Machine-learning estimates, not calculations

Formula	Theory	Remark	Work of separation W_sep [J m-2]
Fm-3m LaSb(100) on P21/c MoO2(010)	ML-r²SCAN+rVV10	-	1.2
Y(0001) on Ti-ended PbTiO3(100) (tetragonal perovskite structure)	ML-r²SCAN+rVV10	this method failed a lab check: a work of adhesion's change between two substrates	2.92
Y₂C(0001) grown on PrN(100)	ML-r²SCAN+rVV10	this method failed a lab check: work of separation	1.37
Nb₂AlC(0001) grown on AgInS₂(110)	ML-r²SCAN+rVV10	this method failed a lab check: work of separation	3.07
NbB(010) grown on GaAs(110)	ML-r²SCAN+rVV10	this method failed a lab check: work of separation	2.86
Au(111) deposited on Ta₂C(011̄2)	ML-r²SCAN+rVV10	this method has passed no lab check, and failed one on pairs that react	3.4
ScPt(111) grown on Os(101̄0)	ML-r²SCAN+rVV10	-	4.02
BaSb₂O₆(101̄2) grown on ZnGa₂Se₄(001)	ML-r²SCAN+rVV10	-	1.33
Ni(100) grown on Cr₂AlC(101̄0)	ML-r²SCAN+rVV10	-	3
NaF(100) grown on BaS(100)	ML-r²SCAN+rVV10	-	0.39
Pt₃Si(111̄) grown on TiSi₂(111) (Fddd)	ML-r²SCAN+rVV10	-	3.39
Ti₄O₅(100) grown on Ni₃N(0001)	ML-r²SCAN+rVV10	-	3.67
P6/mmm YCu5(10-10) on R-3m MgCN2(01-12)	ML-r²SCAN+rVV10	this method failed a lab check: work of separation	1.08
MoC(101̄0) grown on δ-NbN(100)	ML-r²SCAN+rVV10	-	3.98
ScS(100) grown on SrWO₄(001)	ML-r²SCAN+rVV10	this method failed a lab check: work of separation	1.21
LaSeF(101̄2) grown on PbS(111)	ML-r²SCAN+rVV10	-	0.77
Fm-3m Ir(111) on P-3m1 Ge2Sb2Te5(0001)	ML-r²SCAN+rVV10	this method failed a lab check: work of separation	1.78
Pm-3m TiRu(100) on P63/mmc Ti2GaN(10-10)	ML-r²SCAN+rVV10	-	2.64
Tl(0001) grown on VB₂(101̄2)	ML-r²SCAN+rVV10	-	1.97
NbIr(101) grown on LaSn₃(110)	ML-r²SCAN+rVV10	-	2.63
Pnma ZrGe(110) on Pm-3m Ba3SnO(110)	ML-r²SCAN+rVV10	-	1.42
LiZn(100) grown on ZrN(100)	ML-r²SCAN+rVV10	-	1.68
Ru(0001) grown on Pb₂O₃(102̄)	ML-r²SCAN+rVV10	this method failed a lab check: work of separation	2.24
Xe(110) grown on SrCl₂(111)	ML-r²SCAN+rVV10	-	0.13
MnPd(001) grown on ZnTe(100)	ML-r²SCAN+rVV10	this method failed a lab check: work of separation	1.71
Nb₄O₅(201) grown on AgScSe₂(0001)	ML-r²SCAN+rVV10	this method failed a lab check: work of separation	1.23
HfRu(111) grown on LaRh(001)	ML-r²SCAN+rVV10	-	3.26
TaO₂(110) grown on VB(010)	ML-r²SCAN+rVV10	-	3.61
CrB(010) grown on Nb₅N₆(101̄0)	ML-r²SCAN+rVV10	-	4.14
CaF₂(110) grown on RbH(110)	ML-r²SCAN+rVV10	-	0.44
Ta₂Si(101) grown on monoclinic BiVO₄(111̄)	ML-r²SCAN+rVV10	this method failed a lab check: work of separation	2.06
SrCaSn(001) grown on SiO₂(101) (I4̄2d)	ML-r²SCAN+rVV10	-	2.61